Surrogate-model predictions

HoS(100) (Fm3̄m)/HfB₂(0001) (P6/mmm) | surrogate r2SCAN+rVV10 | W_sep 2.47 J m-2
Re(0001) on top of B-terminated aluminium diboride-structured AlB₂(0001) | surrogate r2SCAN+rVV10 (remark: this method has passed no lab check, and failed one on pairs that react) | W_sep 4.33 J m-2
Fe(100) (Im3̄m)/Cu₂GeTe₃(121) (Imm2) | surrogate r2SCAN+rVV10 | W_sep 2.25 J m-2
Cu₃Al(021) (Pmmn)/BaHfN₂(001) (P4/nmm) | surrogate r2SCAN+rVV10 (remark: this method failed a lab check: work of separation) | W_sep 1.53 J m-2
Pb(110) (Fm3̄m)/MgCl₂(0001) (P3̄m1) | surrogate r2SCAN+rVV10 (remark: this method failed a lab check: work of separation) | W_sep 0.19 J m-2
AlP(111)B (F4̄3m)/Sm₂O₂S(0001) (P3̄m1) | surrogate r2SCAN+rVV10 | W_sep 1.23 J m-2
Cu₃Al(100) (Pmmn)/Be(0001) (P6₃/mmc) | surrogate r2SCAN+rVV10 | W_sep 2.99 J m-2
In(101) on top of orthorhombic perovskite-structured NaTaO₃(120) | surrogate r2SCAN+rVV10 (remark: this method failed a lab check: a work of adhesion's change between two substrates) | W_sep 0.45 J m-2